These calculated values have been blurred a little, so none is exact.

Approximate r2SCAN with HSE06 band edges puts the hole Schottky barrier for a Zr3Au contact to InAlP2(001) (remark: this method failed its lab check) at 0.90 eV.
The approximate r2SCAN+rVV10 with HSE06 band edges functional places the hole Schottky barrier for NiAl(110) (Pm-3m) on top of NiFe2O4(100) (Imma) [spinel (110)] (remark: this method failed a lab check: a barrier's change between two metals on one substrate) at 1.8 eV.
If you need the hole Schottky barrier for SiTe2(01-11) (P-3m1) on top of Cu2CdSnS4(001) (I-42m) (remark: this method failed a lab check: a barrier's change between two metals on one substrate), approximate r2SCAN+rVV10 with HSE06 band edges gives 0.3 eV.
For a system consisting of Mg0.7Al0.3O1.15 in contact with GaSb (remark: a learned potential made the glass; this method failed its lab check), the approximate r2SCAN with hybrid band edges valence band offset (barrier for holes) is about 3.60 eV.
For TaRu on 4H-SiC(000-1) (remark: this method failed its lab check), approximate r2SCAN with HSE06 band edges gives the hole Schottky barrier as about 1.91 eV.
Approximate r2SCAN with HSE06 band edges hole Schottky barrier for a PdSn contact to β-Ga2O3(001) (remark: this method failed its lab check): 3.17 eV.
Evaluating the hole Schottky barrier for TiSi2 on Si(111), with segregated Be (remark: this method failed its lab check) with approximate r2SCAN with HSE06 band edges gives about 0.52 eV.
The approximate r2SCAN with HSE06 band edges result for the hole Schottky barrier of In on BP(001) (remark: this method failed a lab check: a barrier's change between two contacts on one III–V crystal; this method failed a lab check: a barrier's change between two nitrides or other such compounds on Si or Ge) is 1.2 eV.
Q: What is the approximate r2SCAN+rVV10 with HSE06 band edges hole Schottky barrier for NbIr3(111) (Pm-3m) on top of AlN(11-20) (P63mc) (remark: this method failed a lab check: a barrier's change between two metals on one substrate)? A: about 2.84 eV.
